Rough figures, taken from calculations and perturbed at random

| formula | symmetry | system | theory | result |
|---|---|---|---|---|
| InGaZnO4 | P2/m | N on O's site next to Sn on In's site, an ordered alloy | approximate HSE06 | binding energy (positive if they attract) (between neutral defects) 1.73 eV |
| monoclinic ZrO2 | P21/c | Al on Zr's site next to Al on Zr's site | approximate HSE06 | binding energy in the neutral charge state 2.38 eV |
| monoclinic HfO2 | P21/c | La-on-Hf substitution next to an interstitial Cu atom | approximate HSE06 | binding energy evaluated at mid-gap 0.41 eV |
| wurtzite GaN | - | substitutional Fe on the Ga site with Mg occupying one Ga site as its nearest neighbour | approximate HSE06 | energy gain upon Fe_Ga(0) + Mg_Ga(-1) → Fe_Ga–Mg_Ga(-1) 0.47 eV |